According to ML-r2SCAN+rVV10, a La2O2S (0001) (P-3m1)/GeSe (100) (Pnma) junction (remark: this method failed a lab check) has a work of separation of 0.57 J/m².
According to ML-r2SCAN+rVV10, a NiSi2 (111) (Fm-3m)/MgH2 (110) (P42/mnm) junction (remark: this method failed a lab check) has a work of separation of 1.02 J/m².
At the ML-r2SCAN+rVV10 level, a Ru5Si3 (110) (Pbam)/V2AlC (0001) (P63/mmc) junction (remark: this method failed a lab check) shows a work of separation of 5.54 J/m².
At the ML-r2SCAN+rVV10 level, a KF (100) (Fm-3m)/Sb2Te2Se (0001) (R-3m) junction (remark: this method failed a lab check) shows a work of separation of 0.20 J/m².
At the ML-r2SCAN+rVV10 level, C2/m Ga2O3(100) on I-42d CuBSe2(101) (remark: this method failed a lab check) shows a work of separation of 0.52 J/m².
At the ML-r2SCAN+rVV10 level, a Lu2WO6 (100) (P2/c)/WC (10-11) (P-6m2) junction (remark: this method failed a lab check) shows a work of separation of 2.18 J/m².
According to ML-r2SCAN+rVV10, a SiO2 (101) (P41212)/Mg2Si (110) (Fm-3m) junction (remark: this method failed a lab check) has a work of separation of 2.13 J/m².
According to ML-r2SCAN+rVV10, a Zr3Al3C5 (0001) (P63/mmc)/SrSe (100) (Pnma) junction (remark: this method failed a lab check) has a work of separation of 0.88 J/m².
At the ML-r2SCAN+rVV10 level, a NbC (100) (Fm-3m)/MoS2 (0001) (R3m) junction (remark: this method failed a lab check) shows a work of separation of 0.70 J/m².
According to ML-r2SCAN+rVV10, a V3Ge (100) (Pm-3n)/Ta2GaC (0001) (P63/mmc) junction (remark: this method failed a lab check) has a work of separation of 4.71 J/m².
According to ML-r2SCAN+rVV10, a NaI (110) (Fm-3m)/Dy2O3 (110) (Ia-3) junction (remark: this method failed a lab check) has a work of separation of 0.60 J/m².
At the ML-r2SCAN+rVV10 level, a LuNbO4 (010) (C2/c)/MgO (100) (Fm-3m) junction (remark: this method failed a lab check) shows a work of separation of 0.99 J/m².